Estimated by a model fitted to DFT

Pd(001)/wolframite-structured MgWO₄(010) by estimated r²SCAN+rVV10 (remark: this method failed a lab check: a work of adhesion's change between two substrates) -> work of interfacial separation per unit area 0.83 J/m^2